Rough figures, taken from calculations and perturbed at random

| formula | symmetry | case | method | remark | result |
|---|---|---|---|---|---|
| monoclinic hafnium dioxide | P21/c | Sn–S complex (Sn_Hf–S_O) | approximate DFT-HSE06 | a level of S_O–Sn_Hf may be missing | pair binding energy (n-type limit, EF = Ec, > 0 is attractive) 0.34 eV |
| α-aluminium oxide | - | Zr–C complex (Zr_Al–C_O) | approximate DFT-HSE06 | C_O–Zr_Al(+5) may not be converged; C_O–Zr_Al(+4) may not be converged; the host may rearrange around C_O–Zr_Al(+4); the host may rearrange around C_O–Zr_Al(+5) | E(5+/4+) - E_VBM 1.36 eV |
| 4H-carborundum | P63mc | Ga–Be complex (Ga_Si–Be_Si) | approximate DFT-HSE06 | - | pair binding energy (n-type limit, EF = Ec, > 0 is attractive) -0.87 eV |
| monoclinic ordered Hf0.5Zr0.5O2 | Pc | W–Al complex (W_Hf–Al_Zr), chemically ordered alloy | approximate DFT-HSE06 | - | pair binding energy ((Al_Zr-W_Hf) (q = +2) from Al_Zr (q = 0) + W_Hf (q = +2), > 0 is attractive) 0.7 eV |
| 3C-gallium monophosphide | - | H–Cd complex (H_i–Cd_Ga) | approximate DFT-HSE06 | - | pair binding energy (neutral defects, > 0 is attractive) 2.33 eV |
| hexagonal La2O3 | P-3m1 | Hf on La's site next to a vacancy of O | approximate DFT-HSE06 | - | pair binding energy ((Hf_La-V_O) (q = -3) from Hf_La (q = -1) + V_O (q = -2), > 0 is attractive) 0.47 eV |
| monoclinic zirconium oxide | P21/c | Sc–La complex (Sc_Zr–La_Zr) | approximate DFT-HSE06 | the host may rearrange around La_Zr–Sc_Zr(0) | pair binding energy (neutral defects, > 0 is attractive) 1.38 eV |
| wurtzite gallium mononitride | - | N–P complex (N_i–P_N) | approximate DFT-HSE06 | - | pair binding energy ((P_N-N_i) (q = 0) from P_N (q = 0) + N_i (q = 0), > 0 is attractive) 0.39 eV |
| cuprite dicopper oxide | - | interstitial B diffusion, +1 charge state | approximate DFT-r2SCAN | The r2SCAN search in the smaller supercell gave a path whose top lies 0.4 eV above this path's highest saddle in that same cell; At the lowest form or the saddle a carrier is only weakly bound, and spreads over much of the supercell; The lowest form's or the saddle's largest moves, in the smaller cell and then in HSE06, add up to over 0.8 Å, so HSE06's value is less sure | barrier to long-range migration in three dimensions 1.3 eV |
| elemental silicon-I | - | Te–Bi complex (Te_Si–Bi_Si) | approximate DFT-HSE06 | - | pair binding energy (neutral defects, > 0 is attractive) 1.09 eV |
| diamond-cubic Ge | Fd-3m | B on Ge's site next to S on Ge's site | approximate DFT-HSE06 | - | pair binding energy (n-type limit, EF = Ec, > 0 is attractive) -0.42 eV |
| low quartz (silicon(IV) oxide) | - | H–C complex (H_i–C_Si) | approximate DFT-HSE06 | - | pair binding energy ((C_Si-H_i) (q = +1) from C_Si (q = 0) + H_i (q = +1), > 0 is attractive) 1.35 eV |
| monoclinic indium gallium zinc oxide | P2/m | zinc divacancy (V_Zn–V_Zn), chemically ordered alloy | approximate DFT-HSE06 | v_Zn–v_Zn(-4) may not be converged; v_Zn–v_Zn can rearrange into a lower defect | pair binding energy ((V_Zn-V_Zn) (q = -4) from V_Zn (q = -2) + V_Zn (q = -2), > 0 is attractive) -1.28 eV |
| β-Ga2O3 | C2/m | Ti on Ga's site next to Zr on Ga's site | approximate DFT-HSE06 | - | pair binding energy (neutral defects, > 0 is attractive) -0.34 eV |
| cubic boron monoarsenide | - | vacancy–C complex (V_B–C_As) | approximate DFT-HSE06 | - | E(2-/3-) - E_VBM 1.4 eV |
| diamond (carbon) | - | Si–B complex (Si_C–B_C) | approximate DFT-HSE06 | - | pair binding energy ((B_C-Si_C) (q = -1) from B_C (q = -1) + Si_C (q = 0), > 0 is attractive) -1.67 eV |
| wurtzite AlN | P63mc | Hf on Al's site next to S on N's site | approximate DFT-HSE06 | - | pair binding energy (neutral defects, > 0 is attractive) 0.94 eV |